Calculated results with some random noise added

At the approximate DFT-HSE06 level, a defect pair of a Sc dopant on a Hf site and a Si dopant on a Hf site (Sc_Hf–Si_Hf) in Hf1 O2 in Pca21 shows a (2-/1-) thermodynamic transition level above the valence band edge of 4.77 eV.